Estimates for ideal, clean interfaces

{"formula": "tetragonal SnO2(101) deposited on monoclinic Nb2O5(100)", "xc": "ML-estimated r2SCAN+rVV10", "work of separation [J/m²]": 3.04}
{"formula": "hexagonal SrPd5(11-21) deposited on α-Ti3AlC2(0001)", "xc": "ML-estimated r2SCAN+rVV10", "work of separation [J/m²]": 4.34}
{"formula": "tetragonal Ni2B(110) deposited on cubic PbS(111)", "xc": "ML-estimated r2SCAN+rVV10", "remark": "this method failed a lab check: work of separation", "work of separation [J/m²]": 2.17}
{"formula": "TaN(10−10) (tungsten carbide structure) with a Pd(111) overlayer", "xc": "ML-estimated r2SCAN+rVV10", "remark": "this method has passed no lab check, and failed one on pairs that react", "work of separation [J/m²]": 2.41}
{"formula": "trigonal CaZn2As2(10-11) deposited on cubic CuBr(100)", "xc": "ML-estimated r2SCAN+rVV10", "work of separation [J/m²]": 0.64}
{"formula": "P63/mmc Tl(10-11) on Pa-3 ZnSe2(110)", "xc": "ML-estimated r2SCAN+rVV10", "remark": "this method failed a lab check: work of separation", "work of separation [J/m²]": 1.12}
{"formula": "orthorhombic BaAu2P4(001) deposited on cubic ZnSe(110)", "xc": "ML-estimated r2SCAN+rVV10", "work of separation [J/m²]": 0.51}
{"formula": "tetragonal Rb2HgO2(001) deposited on rhombohedral NaHoS2(0001)", "xc": "ML-estimated r2SCAN+rVV10", "work of separation [J/m²]": 0.68}
{"formula": "cubic BaO(100) deposited on orthorhombic perovskite YScO3(100)", "xc": "ML-estimated r2SCAN+rVV10", "work of separation [J/m²]": 1.05}
{"formula": "cubic LaNi2(111) deposited on cubic CoSi(100)", "xc": "ML-estimated r2SCAN+rVV10", "work of separation [J/m²]": 2.9}
{"formula": "Pmmn Cu3Al(021) on Fm-3m AcH2(111)", "xc": "ML-estimated r2SCAN+rVV10", "work of separation [J/m²]": 1.73}
{"formula": "cubic NbC(100) deposited on cubic ZrC(100)", "xc": "ML-estimated r2SCAN+rVV10", "work of separation [J/m²]": 1.76}
{"formula": "Cmc21 SrBi2Ta2O9(100) on F-43m CuCl(110)", "xc": "ML-estimated r2SCAN+rVV10", "work of separation [J/m²]": 0.52}
{"formula": "Cmcm La3TaO7(100) on Fd-3m Si(100)", "xc": "ML-estimated r2SCAN+rVV10", "work of separation [J/m²]": 1.33}
{"formula": "cubic CsAu(110) deposited on cubic AlAs(110)", "xc": "ML-estimated r2SCAN+rVV10", "work of separation [J/m²]": 0.73}
{"formula": "cubic TmMg(110) deposited on CaF2-type NiSi2(110)", "xc": "ML-estimated r2SCAN+rVV10", "work of separation [J/m²]": 3.38}